Output of a DFT surrogate for known or invented materials.

When a-Sn0.32In0.3Ge0.22Al0.16O1.77 is calculated with ML-r2SCAN meta-GGA (remark: a learned potential made the glass), the static dielectric constant is 12.9. We ran ML-r2SCAN meta-GGA on a-Zr0.8Nb0.11Bi0.09O2.01 (remark: a learned potential made the glass) and found that its static dielectric constant is 24.8. We ran ML-r2SCAN meta-GGA on a-SiAlBOxNy (Si:Al:B = 59:22:19, O:N = 65:35) (remark: a learned potential made the glass) and found that its static dielectric constant is 5.93. We ran ML-r2SCAN meta-GGA on amorphous Si92Mg8 oxynitride with 29% N (remark: a learned potential made the glass) and found that its static dielectric constant is 5.59. We ran ML-r2SCAN meta-GGA on a-Y0.61Zr0.23Si0.11Hf0.05O1.695 (remark: a learned potential made the glass) and found that its static dielectric constant is 18.4. We ran ML-r2SCAN meta-GGA on amorphous La61B26Lu13 oxide (remark: a learned potential made the glass) and found that its static dielectric constant is 19.6. When amorphous Y87Ti13 oxide is calculated with ML-r2SCAN meta-GGA (remark: a learned potential made the glass), the static dielectric constant is 19.4. We ran ML-r2SCAN meta-GGA on a-Hf0.67Sr0.18Ti0.15O1.82 (remark: a learned potential made the glass) and found that its static dielectric constant is 18.3.